Machine-learning estimates, not calculations

ML-predicted r2SCAN+rVV10 gives Zr$_5$Si$_3$(0001) [P6$_3$/mcm]/BiF$_3$(101) [Pnma] (remark: this method failed a lab check: work of separation) a work of separation of 3.11 J/m².

ML-predicted r2SCAN+rVV10 gives Nb$_3$Si(110) [P4$_2$/n]/ThRh$_3$(111) [Pm-3m] a work of separation of 4.47 J/m².

ML-predicted r2SCAN+rVV10 predicts that Sr(111) in contact with Al$_2$O$_3$(100) (β-gallia structure) (remark: this method failed a lab check: a work of adhesion's change between two substrates) has a work of separation of 0.42 J/m².

ML-predicted r2SCAN+rVV10 predicts that Ir(100) [Fm-3m]/TbMg(110) [Pm-3m] has a work of separation of 4.58 J/m².

ML-predicted r2SCAN+rVV10 predicts that BaZrN$_2$(001) [P4/nmm]/CdSe(110) [F-43m] has a work of separation of 0.77 J/m².

ML-predicted r2SCAN+rVV10 predicts that P21/m NbSe3(001) on F-43m GaSb(110) (remark: this method failed a lab check: work of separation) has a work of separation of 0.4 J/m².

ML-predicted r2SCAN+rVV10 predicts that Pm-3m VTc(111) on I41/amd Mo2N(001) has a work of separation of 4.21 J/m².

ML-predicted r2SCAN+rVV10 gives Ta$_5$Si$_3$(110) [I4/mcm]/W(110) [Pm-3n] a work of separation of 5.84 J/m².

ML-predicted r2SCAN+rVV10 gives VTc(110) [Pm-3m]/Ti$_2$AlC(0001) [P6$_3$/mmc] a work of separation of 5.18 J/m².

ML-predicted r2SCAN+rVV10 gives Ce(111) on MoSi2(001) (molybdenum disilicide structure) (remark: this method has passed no lab check, and failed one on pairs that react) a work of separation of 3.24 J/m².

ML-predicted r2SCAN+rVV10 gives Cmcm BaPd(010) on P4/mmm CuAu(110) a work of separation of 1.57 J/m².

ML-predicted r2SCAN+rVV10 predicts that ZnSe(110) [F-43m]/TiNiSn(110) [F-43m] has a work of separation of 2 J/m².

ML-predicted r2SCAN+rVV10 predicts that Ti(0001) [P6$_3$/mmc]/TiW(111) [Fd-3m] [bcc (111)] has a work of separation of 5.08 J/m².

ML-predicted r2SCAN+rVV10 gives I4/mmm In(101) on P4/nmm AgLaOS(001) (remark: this method failed a lab check: work of separation) a work of separation of 1.45 J/m².

ML-predicted r2SCAN+rVV10 gives Co$_2$AlSi$_2$(0001) [P-3m1]/Nb$_4$O$_5$(201) [P4$_2$/nmc] a work of separation of 1.8 J/m².

ML-predicted r2SCAN+rVV10 gives RuO$_2$(100) [P4$_2$/mnm]/FePt(001) [P4/mmm] a work of separation of 3.33 J/m².

ML-predicted r2SCAN+rVV10 predicts that Nb$_3$Au(100) [Pm-3n]/LaZn(100) [Pm-3m] has a work of separation of 3.39 J/m².

ML-predicted r2SCAN+rVV10 predicts that SiC(111)B [F-43m]/CaI$_2$(0001) [P-3m1] has a work of separation of 0.31 J/m².

ML-predicted r2SCAN+rVV10 gives TiIr$_3$(110) [Pm-3m]/BaNiF$_6$(11-20) [R-3m] (remark: this method failed a lab check: work of separation) a work of separation of 2.73 J/m².

ML-predicted r2SCAN+rVV10 predicts that P6/mmm ThNi2(10-10) on F-43m LuNiSb(100) (remark: this method failed a lab check: work of separation) has a work of separation of 3.08 J/m².

ML-predicted r2SCAN+rVV10 gives Ta$_2$B(101) [I4/mcm]/Zn(10-10) [P6$_3$/mmc] a work of separation of 3.34 J/m².

ML-predicted r2SCAN+rVV10 gives PtSi(101) [Pnma]/Cu$_2$GeSe$_3$(010) [Cc] (remark: this method failed a lab check: work of separation) a work of separation of 1.49 J/m².

ML-predicted r2SCAN+rVV10 gives Ti$_5$Si$_3$(10-11) [P6$_3$/mcm]/ZnF$_2$(110) [P4$_2$/mnm] (remark: this method failed a lab check: work of separation) a work of separation of 2.44 J/m².

ML-predicted r2SCAN+rVV10 gives Mo(110) in contact with Sr-ended SrSnO$_3$(010) (orthorhombic perovskite structure) (remark: this method failed a lab check: a work of adhesion's change between two substrates) a work of separation of 1.25 J/m².